These calculated values have been blurred a little, so none is exact.

We report the approximate HSE06 pair binding energy (C_Al^{3-} + H_i^{-} -> (C_Al–H_i)^{4-}, positive if bound) for the H_i-C_Al complex in α-Al2O3 (R-3c, no. 167) (remark: C_Al–H_i(-4) can rearrange into a lower defect; some electrons of C_Al–H_i(-4) may be the host's own; C_Al–H_i(-4) may not be converged; the host may rearrange around C_Al(-3)) as about 2.00 eV.
Approximate r2SCAN predicts the pair binding energy (Ga_Al^{0} + N_i^{-} -> (Ga_Al–N_i)^{-}, positive if bound) for the N_i-Ga_Al complex in wurtzite AlN to be about 0.2 eV.
Next is the Sn_In-Mg_Zn complex in InGaZnO4 (P2/m, no. 10, ordered alloy phase), where approximate HSE06 puts the pair binding energy (Fermi energy at the conduction band edge, positive if bound) at about -0.07 eV.
The approximate HSE06 prediction for the pair binding energy (O_C^{+} + P_Si^{+} -> (O_C–P_Si)^{2+}, positive if bound) of the P_Si-O_C complex in 4H-SiC is 0.20 eV.
Next is Y on Al's site next to Y on Al's site in alpha-Al2O3 (R-3c), where approximate PBE0 puts the pair binding energy (Y_Al^{+} + Y_Al^{+} -> (Y_Al–Y_Al)^{2+}, positive if bound) at 0.06 eV.
The table lists the approximate HSE06 pair binding energy (Si_Al^{+} + Ti_Al^{-} -> (Si_Al–Ti_Al)^{0}, positive if bound) for the Ti_Al-Si_Al complex in w-AlN as 0.96 eV.
Our approximate PBE0 estimate of the pair binding energy (Y_Hf^{0} + H_i^{+} -> (Y_Hf–H_i)^{+}, positive if bound) for the H_i-Y_Hf complex in HfO2 (Pca2_1, no. 29) is -0.2 eV.
For the Se_Si-Ga_Si complex in diamond cubic Si (Fd-3m, no. 227), approximate HSE06 gives the pair binding energy (Fermi energy at the valence band edge, positive if bound) as about 1.56 eV.
Using approximate HSE06, we find that the pair binding energy (Fermi energy at mid-gap, positive if bound) for the Zn_Al-O_N complex in 2H-AlN is 1.4 eV.
For the V_In-Be_In complex in zincblende InP (F-43m, no. 216) (remark: Be_In–v_In can rearrange into a lower defect; v_In can rearrange into a lower defect), the pair binding energy (Be_In^{-} + V_In^{2-} -> (Be_In–V_In)^{3-}, positive if bound) expected from approximate r2SCAN is -0.41 eV.
The approximate HSE06 result for the pair binding energy (V_Ge^{2-} + F_i^{-} -> (V_Ge–F_i)^{3-}, positive if bound) of a vacancy of Ge next to interstitial F in diamond-cubic Ge (Fd-3m) is about 0.64 eV.
In this work, the pair binding energy (N_O^{+} + H_i^{+} -> (N_O–H_i)^{2+}, positive if bound) for the H_i-N_O complex in rutile SnO2 at the approximate HSE06 level is -0.2 eV.
Modelling the La_Zr-C_O complex in monoclinic ZrO2 with approximate HSE06, one finds that the pair binding energy (Fermi energy at mid-gap, positive if bound) is about 1.43 eV.
Within approximate r2SCAN, the pair binding energy (Ca_Y^{-} + V_O^{2+} -> (Ca_Y–V_O)^{+}, positive if bound) for Ca on Y's site next to a vacancy of O in cubic Y2O3 (Ia-3) comes to 1.26 eV.
According to approximate HSE06, the pair binding energy (Hf_Zr^{0} + H_i^{-} -> (Hf_Zr–H_i)^{-}, positive if bound) for the H_i-Hf_Zr complex in baddeleyite (ZrO2) equals 0.19 eV.
For the N_i-Se_Si complex in diamond cubic Si (Fd-3m, no. 227), the pair binding energy (Se_Si^{+} + N_i^{0} -> (Se_Si–N_i)^{+}, positive if bound) at the approximate HSE06 level of theory is 1.71 eV.
Question: For the P_Ge-Ga_Ge complex in diamond-cubic Ge (Fd-3m, no. 227), what is the pair binding energy (Fermi energy at mid-gap, positive if bound) in approximate HSE06? Answer: 0.46 eV.
